{"formula": "La₅IrSb₂", "sg": "Pnma", "case": "(110) facet", "xc": "ML-r2SCAN+rVV10", "surface energy per unit area [J/m²]": 0.9}
{"formula": "Ag₃WF₁₂", "sg": "P1̄", "xc": "ML-PBEsol+U", "high-frequency relative permittivity": 3.5}
{"formula": "Sc₂TeS₂", "sg": "Immm", "xc": "ML-HSE06", "estimated Eg [eV]": 1.7}
{"formula": "Cu3As2PS9", "sg": "Cm", "case": "(001) surface", "xc": "an ML model of the study of adsorption in HSE06 (starting from r2SCAN's structures)", "HSE06-calculated hydrogen adsorption energy ΔE_H [eV]": 0.2}
{"formula": "PtPb₃Bi", "sg": "P4₂/mnm", "xc": "ML-r2SCAN+rVV10", "plasma energy ħω_p [eV]": 3.8}
{"formula": "Mo₂GaC₂", "sg": "Cmmm", "xc": "ML-r2SCAN", "elastic shear modulus [GPa]": 110}
{"formula": "CaY₄N₄", "sg": "P2/m", "case": "(110) facet", "xc": "ML-r2SCAN", "vacuum work function [eV]": 2.4}
{"formula": "CsErZnSe₃", "sg": "Cmcm", "xc": "ML-r2SCAN+rVV10", "remark": "without LO-TO splitting", "highest optical phonon frequency at Γ [cm^-1]": 232}
{"formula": "hafnium/gallium nitride (0001̄) Schottky contact", "xc": "ML-r2SCAN", "areal energy density of the interface [J/m²]": -3.4}
{"formula": "SiSn₄As₄SeS₆", "sg": "C2", "xc": "ML-r2SCAN+rVV10", "electron band mass [m₀]": 0.5}
{"formula": "PBe₇Sn₈Ge₁₆", "sg": "P4₂/mcm", "xc": "ML-r2SCANh", "formation energy [eV/atom]": 0.1}
{"formula": "INbO₃", "sg": "P2₁/c", "xc": "ML-DD-r2SCANH with spin-orbit coupling", "estimated Eg [eV]": 1.9}
{"formula": "face-centered cubic Al", "case": "dilute Ag dopant", "xc": "ML-r2SCAN", "enthalpy of solution from the pure element [eV]": 0.2}
{"formula": "interface between crystalline Zr₃PtN₄ and hafnium silicate", "xc": "ML-r2SCAN", "remark": "a learned potential made the glass", "unrelaxed interfacial separation energy per unit area [J/m²]": 1.5}
{"formula": "MoAl on amorphous Al2O3", "xc": "ML-r2SCAN", "remark": "a learned potential made the glass; this method failed a lab check", "metal gate effective work function [eV]": 3.8}
{"formula": "SrPd₄F₁₂", "sg": "Im3̄", "case": "(211) facet", "xc": "ML-r2SCAN", "vacuum work function [eV]": 6.7}
{"formula": "LiCo₄P₁₂", "sg": "Im3̄", "xc": "ML-r2SCAN", "plasma energy ħω_p [eV]": 1.9}
{"formula": "amorphous Ba44Si33Nb23 oxide", "xc": "ML-r2SCAN+rVV10", "remark": "a learned potential made the glass", "density [g/cm^3]": 4.4}
{"formula": "a-In–Zn–Sn–O (24.8 at.% In, 7.6 at.% Zn, 7.6 at.% Sn and 60 at.% O)", "xc": "ML-r2SCAN+rVV10", "remark": "a learned potential made the glass", "energy of formation ΔEf [eV/atom]": -1.7}
{"formula": "Fe₃Ga₅O₁₂", "sg": "Ia3̄d", "xc": "ML-r2SCAN", "elastic shear modulus [GPa]": 80}
{"formula": "Cd₃SeS₂", "sg": "Cmc2₁", "xc": "ML-r2SCAN", "effective mass of holes [m₀]": 1.1}
{"formula": "Cs₂KScSb₂", "sg": "Ibam", "xc": "ML-r2SCAN+rVV10", "electron band mass [m₀]": 1.5}
{"formula": "YPd₃/aluminum nitride (101̄0) Schottky contact", "xc": "ML-r2SCAN", "areal energy density of the interface [J/m²]": 1.7}
{"formula": "a-AsSb (atomic ratio As:Sb = 34:66)", "xc": "ML-r2SCAN+rVV10", "remark": "a learned potential made the glass", "Young modulus [GPa]": 31}